# Output of a DFT surrogate for known or invented materials

We ran ML-r²SCAN+rVV10 with HSE06 band edges on hexagonal Ru (10-10) on top of hexagonal BN (0001) (remark: this method failed a lab check) and found that its n-type SBH is 2.49 eV.
When cubic FeCo (110) on top of hexagonal InN (10-10), lattice match 2 is calculated with ML-r²SCAN+rVV10 with HSE06 band edges (remark: this method failed a lab check), the n-type SBH is -0.63 eV.